Predictions of a model fitted to DFT for known or invented materials (not simulated directly)

ML-r2SCAN run on a-As20Hf15Sb17Se48 (remark: a learned potential made the glass) finished: static dielectric constant ε0 = 20.1
ML-r2SCAN+rVV10 run on a-Ga15S76Sb9 (remark: a learned potential made the glass) finished: E = 19.8 GPa
ML-r2SCAN+rVV10 run on a-Si0.53Al0.31Zr0.16OxNy (N/(N+O) = 0.38) (remark: a learned potential made the glass) finished: formation energy = -2.35 eV/atom
ML-r2SCAN+rVV10 run on trigonal Ba5Ta4O15(0001)/cubic AlSb(111)B interface (remark: this method failed a lab check) finished: separation work = 0.92 J m⁻²
an ML model of the study of adsorption in HSE06+D4 (starting from r2SCAN's structures) run on TiZn2Sc(110) surface in Fm-3m, cubic finished: HSE06+D4 adsorption energy of hydrogen = -1.21 eV
ML-r2SCAN+rVV10 run on SnIn2CdSb4 in I-42m, tetragonal finished: formation enthalpy = -0.12 eV/atom
ML-PBEsol run on Nb7Sr3Ge5(023) surface in Cmcm, orthorhombic finished: vacuum work function = 3.29 eV
ML-HSE06 run on ordered Ca2GdTa0.5Nb0.5N4 in P-1, triclinic, Zr_Gd (remark: further charges may be stable) finished: ε(+/0) − Ev = 1.43 eV
ML-r2SCAN+rVV10 run on PbMnS4 in C2/m, monoclinic (remark: without LO-TO splitting) finished: top zone-centre optical mode = 353 1/cm
ML-r2SCAN+rVV10 run on film of Au(001) on Nb-terminated Nb2AlC(0001) (remark: this method failed a lab check) finished: ideal work of separation (W_sep) = 4.33 J m⁻²
ML-r2SCAN run on Ta2MgN4 in P4122, tetragonal finished: ε(0) = 59.2
ML-HSE06 run on C14H9F3N4O in P-1, triclinic finished: predicted bandgap = 3.63 eV
ML-r2SCAN run on Pt8Ru7Co8Nb7 in C2/m, monoclinic finished: compression modulus = 249 GPa
ML-r2SCAN run on Ni2Si on GaAs(110) finished: interfacial energy γ = 1.44 J m⁻²
ML-r2SCAN+rVV10 run on hexagonal ThIr5(0001)/orthorhombic MgTe2O5(010) interface (remark: this method failed a lab check) finished: separation work = 2.24 J m⁻²
ML-HSE06 + spin-orbit coupling run on In0.375Ga0.625P/Al0.375Ga0.625As0.6875Sb0.3125 on GaAs(001) (remark: this method failed a lab check) finished: electron barrier from the first layer into the second layer = 0.13 eV